Predictions of a model fitted to DFT for materials that may not exist (not first-principles results)

[ML-r2SCAN, quasi-harmonic to first order] Hf4ZnB2N (R-3m): mean linear thermal expansion at 300 K by r2SCAN = 7.5 10⁻⁶/K
[ML-DFT (r2SCAN)] Ba6Ho2W3Se9O9 (R-3m) (remark: 4f levels left out): predicted band gap = 1.41 eV